Output of a DFT surrogate for known or invented materials (not simulated directly).

Compound  Method  Remark  Elastic modulus (E) [GPa]
amorphous Ca78Mg22  ML-r²SCAN  a learned potential made the glass; the modulus is about 15% above a fully relaxed glass's  18
amorphous Co₅₅Fe₂₉P₁₆ alloy  ML-r²SCAN  a learned potential made the glass; the modulus is about 15% above a fully relaxed glass's  159